formula & space group & theory & remark & result \\
\hline
orthorhombic LaMg2Zr6BiRh3 & Pmmm & ML-DFT (r2SCAN) & - & formation energy from the elements -0.5 eV atom⁻¹ \\
amorphous Al93Si7 oxynitride with 42% N & - & ML-r²SCAN with HSE06's shift & a learned potential made the glass; this method failed a lab check & estimated Tauc gap 4.4 eV \\